Surrogate-model predictions

According to ML-predicted r2SCAN+rVV10, the ScSi(111) [Cmcm]/Hf3Te2(001) [I4/mmm] interface has an ideal work of separation of 0.6 J m⁻².
According to ML-predicted r2SCAN+rVV10, P63mc PbI2(0001) [4H polytype] on F-43m ZnS(111)B has an ideal work of separation of 0.24 J m⁻².